Surrogate-model predictions

With ML-predicted HSE06 hybrid DFT, we obtain for Be on Si's site next to interstitial O in beta-Si3N4 (space group P63/m) a binding energy (positive if they attract) (Be_Si(-2) + O_i(0) → Be_Si–O_i(-2)) of 0.77 eV.

With ML-HSE06 hybrid DFT, we obtain for the (V_C + As_C) complex in 3C-carborundum (space group F-43m) a binding energy (positive if they attract) (As_C(+1) + v_C(0) + e⁻ → As_C–v_C(0)) of 1.21 eV.

With ML-estimated HSE06 hybrid DFT, we obtain for the (W_Hf + W_Hf) complex in ferroelectric orthorhombic hafnium dioxide (remark: shallow levels aren't counted) a transition level below conduction band (-6/-8) of 0.39 eV.

With ML-predicted HSE06 hybrid DFT, we obtain for the (Sn_Si + Ag_Si) complex in diamond cubic elemental silicon a binding energy (positive if they attract) (Ag_Si(+1) + Sn_Si(0) → Ag_Si–Sn_Si(+1)) of 0.34 eV.

Calculations on the (Ti_Ga + B_Ga) complex in wurtzite gallium(III) nitride (space group P6_3mc) with estimated HSE06 hybrid DFT yield a binding energy (positive if they attract) (B_Ga(0) + Ti_Ga(+1) → B_Ga–Ti_Ga(+1)) of 0.09 eV.

Calculations on the (Ni_i + Ga_O) complex in monoclinic zirconium oxide with surrogate HSE06 hybrid DFT yield a binding energy (positive if they attract) (Ga_O(-2) + Ni_i(0) → Ga_O–Ni_i(-2)) of 0.96 eV.

With ML-predicted HSE06 hybrid DFT, we obtain for the (Sc_Al + F_O) complex in corundum (aluminium oxide) (remark: shallow levels aren't counted) a transition level above valence band (-1/-3) of 7.59 eV.

Calculations on Mo on Ga's site next to Sb on Ga's site in β-Ga2O3 (space group C2/m) with surrogate HSE06 hybrid DFT (remark: shallow levels aren't counted) yield a transition level above valence band (+2/+1) of 3.33 eV.

Calculations on vacancy-mediated bromine diffusion on the nitrogen sublattice in wurtzite aluminium nitride (triply positive) with surrogate r2SCAN meta-GGA yield a migration barrier of 4.55 eV.